These calculated values have been blurred a little, so none is exact

At the approximate HSE06 level, aluminum replacing a gallium atom paired with zinc replacing a gallium atom in hexagonal GaN shows a transition level for 0/-1 relative to the VBM of 0.16 eV.